Approximate values: calculated results with some random noise added.

Here the migration barrier in all three dimensions for W_i diffusion in boron nitride (F-43m, zinc-blende, doubly positive) is given by approximate r2SCAN as 1.5 eV.
Based on approximate PBE0, the metastable (-/2-) CTL above the VBM for a nearest-neighbor O_N–Si_B pair in h-boron nitride (P63/mmc) (remark: O_N–Si_B(-2) may not be converged) is estimated at 5.80 eV.
The predicted 3D migration energy E_m (upper bound) for diffusion of the Ti_Ge-Va_Ge complex in germanium dioxide (P42/mnm, rutile, net charge -4), using approximate r2SCAN, is about 3.29 eV.
The approximate r2SCAN result for the intergranular segregation free energy of a solid solution of iridium in palladium at a temperature of 400 K is -0.17 eV.
Density functional theory with approximate r2SCAN puts the ΔE vs. main interface site (Ga site, GaAs atomic layer 4) for the Mn-on-Ga or Mn-on-In substitutional defect at the interface of In0.5Ga0.5P on (001) GaAs (1.56×10¹⁴ cm⁻²) at about 0.21 eV.
For the migration barrier in all three dimensions of Mg_i diffusion in silicon (Fd-3m, diamond-cubic, doubly positive), approximate HSE06 yields about 1.08 eV.
Result for a nearest-neighbor C_S–Va_W pair in 2H-tungsten disulfide (P63/mmc), approximate HSE06 level, binding energy for neutral pair from neutral constituents (> 0 is attractive): about 1.36 eV.
Note on tin incorporated on aluminum, gallium or indium sites at the interface between In0.5Al0.5As and the In0.5Ga0.5As(001) substrate (1.44×10¹⁴ cm⁻²): segregation energy from bulk In0.5Ga0.5As with approximate HSE06 is -0.01 eV.
We consider diffusion of the Te_Si-Va_Si complex in silicon carbide (P63mc, 4H, singly positive, unpaired electrons: 1), for which the approximate r2SCAN E_m in the (0 0 1) plane is about 5.38 eV.
The binding energy for neutral pair from neutral constituents (> 0 is attractive) for a nearest-neighbor Se_As–Se_As pair in cubic gallium arsenide, according to approximate HSE06, is -0.4 eV.
Approximate r2SCAN (Ansatz, unrelaxed, spin orbit: False) puts the segregation energy relative to the bulk for Sb for Si in plane 5 (site 1, with 2 Ge and 2 Si as neighbours) at a contact of amorphous Ti0.50(Si,Ge)0.50 on Si0.5Ge0.5, sample 2 at -0.1 eV.
If you need the CBM of WSeS relative to Mo0.25W0.75Se2 for WSeS/MoxW1−xSe2 (x = 0.25) bilayer, approximate r2SCAN+rVV10 with HSE06 band edges gives -0.21 eV.
With exchange and correlation described by approximate HSE06, the binding energy for neutral pair from neutral constituents (> 0 is attractive) for a nearest-neighbor N_O–N_O pair in rhombohedral perovskite lanthanum aluminate is about 1.19 eV.
The approximate HSE06 binding energy for E_F = E_v + E_g/2 (> 0 is attractive) for N on O's site next to P on Si's site in HfSiO4 (I41/amd) is about 1.2 eV.
Approximate HSE06 | a nearest-neighbor Va_W–H_i pair in 2H-tungsten diselenide (P63/mmc) | (+/0) CTL above the VBM | -0.21 eV
The CBM of SrTiO3 relative to LaAlO3 that approximate dielectric-dependent hybrid with spin–orbit coupling assigns to the LaAlO3/SrTiO3 interface grown on LaAlO3(001) (remark: this method failed a lab check: barrier for electrons) is -1.8 eV.
For the S_Ge substitutional defect with 1 Ti, 2 Ge and 1 Si nearest neighbors at site 3 in plane 1 of Si0.5Ge0.5/a-Ti0.50(Si,Ge)0.50 interface sample 20, the segregation energy relative to the bulk at the approximate r2SCAN (VASP, relaxed) level of theory is -2.00 eV.
